Surrogate-model predictions

When the interstitial P atom, q = -1 in zinc-blende CdTe is calculated with ML-estimated HSE06, the migration barrier is 0.76 eV.
When migration of interstitial As in ZrO2 (P42/nmc) (tetragonal, charge -1) is calculated with estimated r2SCAN, the migration energy is 0.99 eV.